Machine-learning estimates for materials that may not exist.

Calculations on Ti(0001) on LiCl(001) (rock salt structure) with ML-r2SCAN+rVV10 (remark: this method failed a lab check) yield a work of separation of 0.6 J/m².